Approximate values: calculated results with some random noise added.

If you need the (2+/0) transition level below the conduction band for O-site F next to Ga-site Ge in monoclinic Ga2O3, approximate hybrid DFT (HSE06) gives about 0.40 eV.
For O-site F next to a Hf-site vacancy in m-HfO2 (remark: the host may rearrange around F_O–v_Hf(0); the host may rearrange around F_O–v_Hf(-1)), the approximate hybrid DFT (HSE06) (0/−) acceptor level below the conduction band is 3.51 eV.
For Ti-site Mg next to Ti-site Mg in tetragonal O3SrTi (I4/mcm) (remark: sensitive to the host's soft mode; the perfect host can distort, which the reference lacks; the host may rearrange around Mg_Ti–Mg_Ti(-2)), the (2−/4−) transition level below the conduction band at the approximate hybrid DFT (HSE06) level of theory is about 2.06 eV.
This section concerns Ca on Y's site next to Ca on Y's site in cubic Y2O3 (Ia-3) (remark: the host may rearrange around Ca_Y–Ca_Y(+1)), whose (+/0) donor level below the conduction band in approximate hybrid DFT (HSE06) is 4.7 eV.
When Hf-site La next to a Si-on-Hf antisite in HfO4Si (I41/amd) (remark: the host may rearrange around La_Hf–Si_Hf(+1)) is treated with approximate hybrid DFT (HSE06), the (2+/+) double donor level below the conduction band is 7.2 eV.
The approximate hybrid DFT (HSE06) prediction for the (2+/0) transition level below the conduction band of O on N's site next to interstitial H in BN (F-43m) is about 3.79 eV.
Estimated (−/2−) double acceptor level below the conduction band for Ga-site Be next to a Ga-on-As antisite in zinc-blende AsGa (F-43m) (approximate hybrid DFT (HSE06)): about 0.3 eV.
Here the (+/0) donor level below the conduction band for Ga-site Cd next to Ga-site Cd in wurtzite GaN is given by approximate hybrid DFT (HSE06) as about 3.0 eV.
We report the approximate hybrid DFT (HSE06) (0/−) acceptor level below the conduction band for Ga-site C next to a Ga-site vacancy in wurtzite GaN (P63mc) as about 1.92 eV.
The approximate hybrid DFT (HSE06) data give the (+/0) donor level below the conduction band for O-site N next to an O-site vacancy in A-type La2O3 (remark: a level of N_O–v_O may be missing) as about 1.30 eV.
In this work, the (−/2−) double acceptor level below the conduction band for N-site C next to Al-site Li in wurtzite AlN (P63mc) (remark: C_N–Li_Al can rearrange into a lower defect) at the approximate hybrid DFT (HSE06) level is about 3.25 eV.
[approximate hybrid DFT (HSE06)] The (2+/+) double donor level below the conduction band for a nitrogen–silicon divacancy in sinoite (N2OSi2) (remark: v_N–v_Si can rearrange into a lower defect) is 6.1 eV.
For O-site N next to Ga-site Zn in beta-Ga2O3, we find the approximate hybrid DFT (HSE06) (3+/2+) triple donor level below the conduction band to be 2.59 eV.
Approximate hybrid DFT (HSE06) predicts the (2+/+) double donor level below the conduction band for a carbon divacancy in 4H-CSi to be about 1.6 eV.
For reference, the approximate hybrid DFT (HSE06) (0/−) acceptor level below the conduction band for Al-site Ti in alpha-Al2O3 is 2.19 eV.
Here the (−/2−) double acceptor level below the conduction band for a Ga-on-As antisite next to As-site Si in zinc-blende AsGa (F-43m) is given by approximate hybrid DFT (HSE06) as 0.23 eV.
